Surrogate-model predictions

## β-Si3N4, I on the N sublattice with substitutional Ti on the Si site as its nearest neighbour
ML-estimated HSE06 results
fixed-charge binding energy for I_N(0) + Ti_Si(-2) → I_N–Ti_Si(-2): 1.37 eV

## wurtzite AlN, V_Al defect next to substitutional Mn on the Al site
ML-predicted HSE06 results
charge-neutral pair binding energy: 0.72 eV

## polar orthorhombic HfO2, interstitial lithium beside fluorine substituting for oxygen
surrogate HSE06 results
defect-pair binding energy for F_O(-1) + Li_i(-2) + e⁻ → F_O–Li_i(-4): 1.03 eV

## bixbyite Sc2O3, Fe on Sc's site next to Hf on Sc's site
estimated HSE06 results
fixed-charge binding energy for Fe_Sc(0) + Hf_Sc(+1) → Fe_Sc–Hf_Sc(+1): 0.09 eV

## wurtzite GaN, F-on-N substitution next to Y on the Ga sublattice
estimated HSE06 results
binding energy, neutral complex from neutral partners: 0.8 eV

## beta-Ga2O3 (C2/m), one Zn atom in place of a host Ga atom paired with a single Cd atom replacing Ga at nearest-neighbour distance
surrogate HSE06 results
Fermi-level-dependent binding energy at mid-gap: -0.39 eV

## diamond-cubic Ge, P on Ge's site next to Te on Ge's site
estimated HSE06 results
binding energy for P_Ge(+1) + Te_Ge(+2) + e⁻ → P_Ge–Te_Ge(+2): -0.26 eV

## Hf0.5Zr0.5O2 in hafnia's polar orthorhombic form, with Hf and Zr in alternate (001) planes, In_Hf substitutional defect with a single Ti atom replacing Hf as its nearest neighbour
ML-estimated HSE06 results
stabilization energy of the pair in In_Hf(0) + Ti_Hf(0) → In_Hf–Ti_Hf(0): 0.21 eV

## bulk 2H-WS2, interstitial Fe atom in the first coordination shell of substitutional Y on the W site
surrogate HSE06 results
fixed-charge binding energy (q = 0): 1.54 eV

## zinc-blende GaP, single Cd atom replacing Ga and the La-on-Ga substitution side by side
ML-estimated HSE06 results
binding energy of the complex formed via Cd_Ga(-1) + La_Ga(0) + h⁺ → Cd_Ga–La_Ga(0): 0.16 eV

## InGaZnO4 (P2/m), Sr_Zn-In_i pair, an ordered alloy
ML-estimated HSE06 results
complex binding energy, Sr_Zn(0) + In_i(+1) → Sr_Zn–In_i(+1): 0.24 eV

## 4H-SiC (P63mc), interstitial N beside a Sc_C substitution
ML-estimated HSE06 results
binding energy (positive if they attract) (Fermi level at the conduction band's bottom): 0.09 eV

## cuprite Cu2O, sodium on the copper site paired with substitutional phosphorus on the copper sublattice
ML-predicted HSE06 results
stabilization energy of the pair in Na_Cu(0) + P_Cu(+2) → Na_Cu–P_Cu(+2): 0.33 eV

## α-Al2O3, extra Cr atom between lattice sites adjacent to Be occupying one Al site
ML-estimated HSE06 results
binding energy (attraction positive) for Be_Al(-1) + Cr_i(0) → Be_Al–Cr_i(-1): 0.59 eV

## zinc-blende SiGe (F-43m), first-neighbour pair formed by Sn occupying one Ge site and Bi occupying one Si site, an ordered alloy
ML-predicted HSE06 results
binding energy of the neutral pair: 0.04 eV

## m-ZrO2, substitutional Se on the O site in the first coordination shell of a single La atom replacing Zr
ML-HSE06 results
neutral binding energy: 1.36 eV

## diamond (C), Cl interstitial immediately neighbouring the S_C substitutional defect
ML-HSE06 results
binding energy of the neutral pair: 2.31 eV

## rutile SnO2, B substituting for Sn and a single Sb atom replacing Sn side by side
ML-HSE06 results
binding energy (positive if they attract) (between neutral defects): 2.5 eV

## silicon, complex of the Se_Si substitutional defect and the H interstitial at nearest-neighbour separation
ML-estimated HSE06 results
association energy for Se_Si(+1) + H_i(-1) → Se_Si–H_i(0): 1.42 eV

## rhombohedral LaAlO3, Na_Al-O_i complex
ML-predicted HSE06 results
binding energy (positive if they attract) (Na_Al(0) + O_i(+1) → Na_Al–O_i(+1)): 1.3 eV

## CuAu-type InGaAs2, single Ta atom replacing In and an extra H atom between lattice sites side by side, an ordered alloy
ML-estimated HSE06 results
pair binding energy (Ta_In(+1) + H_i(+1) → Ta_In–H_i(+2)): -0.17 eV

## 2H-MoS2 (P63/mmc), complex of Mg in place of one Mo atom and a Ni_i interstitial
ML-HSE06 results
binding energy (positive if they attract) (between neutral defects): 1.69 eV

## orthorhombic Si2N2O, C_O-Ti_Si complex
ML-estimated HSE06 results
binding energy when E_F lies at the valence band's top: 0.5 eV

## rutile TiO2, substitutional Cu on the Ti site in the first coordination shell of the Al_Ti substitutional defect
ML-estimated HSE06 results
binding energy of the neutral pair: 0.65 eV